ML-DFT-r2SCAN gives NdIr2Si2 (neodymium iridium silicide) (I4/mmm) a longitudinal wave velocity of 5.35 km s⁻¹.